| formula | space group | functional | incompressibility [GPa] |
|---|---|---|---|
| MgZnCo3Ge | #99 | ML-r2SCAN meta-GGA | 114 |
| Al3NiO6 | #148 | ML-r2SCAN meta-GGA | 245 |